# Values estimated by a neural network for possibly hypothetical materials (not first-principles results)

1. La6Y9SnSb2Se9 [P3m1]: ML-r²SCAN+rVV10 figure of merit ρ_0λ 23 ×10⁻¹⁶ Ω m²
2. ordered Bi2Te0.5S2.5 [C2/m]: ML-r²SCAN+rVV10 valence-band density-of-states effective mass 1.5 m_e
3. BaSr2GaO4F [I4/mcm], (1 1 2) face: ML-DFT (r2SCAN) energy of occupied surface states above the valence band maximum 0.19 eV
4. Cu3Ga7O19 [P32]: ML-DFT (r2SCAN) integrated molar absorption coefficient of the strongest IR band 2554 km/mol
5. K2As2O5F2 [C2/c]: ML-hybrid DFT (HSE06) below-gap reflectance 0.040
6. Mg3MoPt2In3 [P-62m]: ML-DFT (r2SCAN) ΔH_f (incl. SOC) -0.4 eV atom⁻¹
7. Mn3MoN4 [Pmn21]: ML-DFT (r2SCAN) E(lowest non-FM order) − E(FM) -264 meV per magnetic atom
8. Gd3Ni6Al2 [Im-3m]: ML-DFT (r2SCAN) modulus of the electron spin polarization P(E_F) 20 %
9. SrSiMoW [P4/mmm]: ML-DFT (r2SCAN) spin polarization P at the Fermi energy 3 %
10. Ge7ZrO16 [I4/mcm]: ML-hybrid DFT (HSE06) optical index n 2.0
11. Sc4Fe2Pt5 [P-4m2]: ML-DFT (r2SCAN) spin polarization P at the Fermi energy -22 %
12. AgCoCl3 [R-3]: ML-DFT (r2SCAN) volume per atom 22 Å^3/atom
13. V2InFe2CuO10 [Amm2]: ML-r²SCAN+U and HSE06 maximum piezoelectric coupling k² for the thickness mode 0.3 %
14. TiCu4Al3 [P4/mmm]: ML-DFT (r2SCAN) solar absorptance of an opaque sample 42 %
15. Ag3AuO2 [R-3m]: ML-DFT (r2SCAN) ΔH_f (incl. SOC) -0.1 eV atom⁻¹
16. MgIn2TeSe3 [P-3m1]: ML-r²SCAN+rVV10 cohesive energy E_c 3.4 eV atom⁻¹